Machine-learning estimates for possibly hypothetical materials (not first-principles results):

Calculations on Co4Ga3Zr [R-3m] with ML-r2SCAN yield a vt of 2.99 km s⁻¹. Calculations on GdAsCu2O2Se2 [P4mm] with ML-r2SCAN yield an electron density-of-states effective mass of 0.36 m_0.